{"formula": "YMg2Pd9", "sg": "R-3m", "xc": "ML-DFT-r2SCAN", "CIE 1976 lightness": 82}
{"formula": "HfNiAs", "sg": "#62", "xc": "ML-DFT-r2SCAN", "CIE 1976 lightness": 74}
{"formula": "Sc3MgCo2", "sg": "#166", "xc": "ML-DFT-r2SCAN", "CIE 1976 lightness": 77}
{"formula": "Be4Zn4GePd2Au6", "sg": "P4mm", "xc": "ML-DFT-r2SCAN", "CIE 1976 lightness": 85}
{"formula": "Ti3MnZn4Si3", "sg": "#2", "xc": "ML-DFT-r2SCAN", "CIE 1976 lightness": 76}
{"formula": "Ca3ZrAl3Ru6", "sg": "#123", "xc": "ML-DFT-r2SCAN", "CIE 1976 lightness": 71}
{"formula": "Ba2Ca2Ga3Si5", "sg": "P-6m2", "xc": "ML-DFT-r2SCAN", "CIE 1976 lightness": 68}
{"formula": "HoZn6O6", "sg": "#191", "xc": "ML-DFT-r2SCAN", "CIE 1976 lightness": 40}
{"formula": "Ta2Gd3Be", "sg": "#65", "xc": "ML-DFT-r2SCAN", "CIE 1976 lightness": 78}
{"formula": "Ca9La7Zn4Pd12", "sg": "#123", "xc": "ML-DFT-r2SCAN", "CIE 1976 lightness": 78}
{"formula": "TaV3IrRu2Rh3", "sg": "P4/mmm", "xc": "ML-DFT-r2SCAN", "CIE 1976 lightness": 85}
{"formula": "In2PtSc", "sg": "#123", "xc": "ML-DFT-r2SCAN", "CIE 1976 lightness": 79}
{"formula": "PdAu3Zn", "sg": "#62", "xc": "ML-DFT-r2SCAN", "CIE 1976 lightness": 82}
{"formula": "Er3Zn3Co6B2Rh9", "sg": "R-3m", "xc": "ML-DFT-r2SCAN", "CIE 1976 lightness": 81}
{"formula": "La21Y7BeCu4Ag28", "sg": "#150", "xc": "ML-DFT-r2SCAN", "CIE 1976 lightness": 80}
{"formula": "InCu6AgIr2Pd6", "sg": "#1", "xc": "ML-DFT-r2SCAN", "CIE 1976 lightness": 83}
{"formula": "Nb2RuPt", "sg": "#123", "xc": "ML-DFT-r2SCAN", "CIE 1976 lightness": 83}
{"formula": "Y4GeSeTe2", "sg": "P2/m", "xc": "ML-DFT-r2SCAN", "CIE 1976 lightness": 62}
{"formula": "Ca2Si2Sb", "sg": "#71", "xc": "ML-r2SCAN+rVV10", "CIE 1976 lightness": 74}
{"formula": "Ca2Au3GaP4", "sg": "#115", "xc": "ML-DFT-r2SCAN", "CIE 1976 lightness": 71}
{"formula": "GaCu4Te8", "sg": "#216", "xc": "ML-DFT-r2SCAN", "CIE 1976 lightness": 73}
{"formula": "YTi3Bi4", "sg": "Fmmm", "xc": "ML-DFT-r2SCAN", "CIE 1976 lightness": 77}
{"formula": "Rb3Al2Si2Ni3Ru4", "sg": "P4/mmm", "xc": "ML-DFT-r2SCAN", "CIE 1976 lightness": 72}
{"formula": "Y8V3PS4", "sg": "#166", "xc": "ML-DFT-r2SCAN", "CIE 1976 lightness": 69}